Machine-learning estimates, not calculations

According to surrogate r2SCAN+rVV10, the tetragonal HfH2 (112)/hexagonal NbN (10-11) interface has an interface separation energy of 3.18 J/m².